{"formula": "Ge3In7", "sg": "I-4m2, tetragonal", "xc": "ML-r²SCAN", "ωp [eV]": 5.5}
{"formula": "Ti5Al6Ge25", "sg": "C2/m", "xc": "ML-r²SCAN", "estimated E_gap [eV]": 0.0}
{"formula": "Ba3Pt3Zn", "sg": "P2_12_12, orthorhombic", "xc": "ML-r²SCAN", "modulus of rigidity [GPa]": 19}
{"formula": "melt-quenched amorphous Si0.59Ta0.41O1.659N0.364", "xc": "ML-r²SCAN", "remark": "a learned potential made the glass", "per-atom formation energy [eV atom⁻¹]": -2.5}
{"formula": "Mg3Hg9Pb2W2S20", "sg": "P2", "xc": "ML-HSE", "estimated E_gap [eV]": 1.8}
{"formula": "melt-quenched amorphous 46Ga2O3·15.3In2O3·27.4GeO2·11.3SnO2", "xc": "ML-r2SCAN+rVV10", "remark": "a learned potential made the glass", "energy of formation ΔEf [eV atom⁻¹]": -1.9}
{"formula": "AgGaMgTe3", "sg": "Cc, monoclinic", "case": "temperature: 300", "xc": "ML-r²SCAN", "average lattice thermal conductivity κL at 300 K without isotope scattering (Boltzmann transport equation, r2SCAN) [W m⁻¹ K⁻¹]": 2.0}
{"formula": "Er2F3LiO8S2", "sg": "C2, monoclinic", "xc": "ML-r²SCAN", "electron effective mass [m0]": 1.7}
{"formula": "monolayer ZrS2 on Ir(111)", "xc": "ML-r2SCAN+rVV10", "unrelaxed W_sep [J m-2]": 1.7}
{"formula": "Y3Pt on amorphous HfO2 with 4.5 O/nm² between them", "xc": "ML-r²SCAN", "remark": "a learned potential made the glass; this method failed a lab check", "effective work function (EWF) [eV]": 3.3}
{"formula": "F6PtRb2", "sg": "R-3, rhombohedral", "case": "(10-11)-oriented surface, from the bulk band edges", "xc": "ML-r2SCAN+rVV10", "valence band maximum below the vacuum level [eV]": 6.6}
{"formula": "PdSc2Zn5", "sg": "R-3m, rhombohedral", "xc": "ML-r²SCAN", "modulus of rigidity [GPa]": 37}